Estimates for ideal, clean interfaces

With ML-predicted r2SCAN+rVV10, we obtain for ScPd3(111) (Pm-3m) deposited on RhF3(0001) (R-3c) (remark: this method failed a lab check: work of separation) a work per unit area to separate the interface into two free surfaces of 3.17 J/m².
Calculations on Pm-3m NbIr3(100) on Fm-3m ScS(100) with ML-predicted r2SCAN+rVV10 yield a work per unit area to separate the interface into two free surfaces of 2.95 J/m².
Calculations on Pm-3m ScPd3(110) on Fm-3m Ir(100) with ML-predicted r2SCAN+rVV10 yield a work per unit area to separate the interface into two free surfaces of 4.39 J/m².
Calculations on Ba3SnO(100) (Pm-3m) deposited on TaB2(0001) (P6/mmm) with ML-predicted r2SCAN+rVV10 yield a work per unit area to separate the interface into two free surfaces of 2.36 J/m².